Surrogate-model predictions

## bcc tungsten(111)/discandium carbide (01$\bar{1}$1) junction
ML-r2SCAN+rVV10 results
work per unit area to separate the interface into two free surfaces: 3.37 J m-2

## ZrNi$_{3}$(10$\bar{1}$1)/Ni$_{3}$Sn$_{4}$(100) junction
ML-r2SCAN+rVV10 results
work per unit area to separate the interface into two free surfaces: 3.68 J m-2

## tantalum triselenide (10$\bar{2}$)/cubic carbon(100) junction
ML-r2SCAN+rVV10 results
remark: this method failed a lab check: work of separation
work per unit area to separate the interface into two free surfaces: 2.16 J m-2

## sodium iodide (100)/CuBS$_{2}$(101) junction
ML-r2SCAN+rVV10 results
work per unit area to separate the interface into two free surfaces: 0.5 J m-2

## magnesium bromide (0001)/MgPSe$_{3}$(0001) junction
ML-r2SCAN+rVV10 results
work per unit area to separate the interface into two free surfaces: 0.23 J m-2

## tantalum(111)/niobium disilicide (0001) junction
ML-r2SCAN+rVV10 results
work per unit area to separate the interface into two free surfaces: 4.51 J m-2

## Fm-3m Pt(111) on C2/m In2Ge2O7(010)
ML-r2SCAN+rVV10 results
remark: this method failed a lab check: work of separation
work per unit area to separate the interface into two free surfaces: 1.54 J m-2

## nickel monosilicide (111)/molybdenum diphosphide (021) junction
ML-r2SCAN+rVV10 results
work per unit area to separate the interface into two free surfaces: 2.68 J m-2

## magnesium oxide (100)/Cs$_{2}$HgO$_{2}$(001) junction
ML-r2SCAN+rVV10 results
work per unit area to separate the interface into two free surfaces: 0.3 J m-2

## Cmcm TiSi2(010) on Fm-3m KCl(100)
ML-r2SCAN+rVV10 results
remark: this method failed a lab check: work of separation
work per unit area to separate the interface into two free surfaces: 0.4 J m-2

## Ti$_{2}$AlC(0001)/silica(001) [P4$_{1}$2$_{1}$2] junction
ML-r2SCAN+rVV10 results
remark: this method failed a lab check: work of separation
work per unit area to separate the interface into two free surfaces: 2.98 J m-2

## LaCuO$_{2}$(01$\bar{1}$2)/tin disulfide (0001) junction
ML-r2SCAN+rVV10 results
work per unit area to separate the interface into two free surfaces: 0.58 J m-2

## RbYS$_{2}$(0001)/strontium fluoride (111) junction
ML-r2SCAN+rVV10 results
work per unit area to separate the interface into two free surfaces: 0.16 J m-2

## Fm-3m VN(100) on I-4 ZnAl2Te4(100)
ML-r2SCAN+rVV10 results
remark: this method failed a lab check: work of separation
work per unit area to separate the interface into two free surfaces: 0.38 J m-2

## ruthenium(10$\bar{1}$0)/titanium monoxide (201) junction
ML-r2SCAN+rVV10 results
work per unit area to separate the interface into two free surfaces: 4.13 J m-2

## Al(001) on Ta-ended TaN(10−12) (tungsten carbide structure)
ML-r2SCAN+rVV10 results
remark: this method has passed no lab check, and failed one on pairs that react
reversible work per unit area to separate the interface into two free surfaces: 3.35 J m-2